Calculated results with some random noise added

crystal  system  theory  energy barrier for diffusion (excluding formation) (in all three dimensions) [eV]
Si  0 state of Si-site B with an adjacent Si vacancy, diamond-cubic, unpaired electrons: 1  approximate r2SCAN  2.79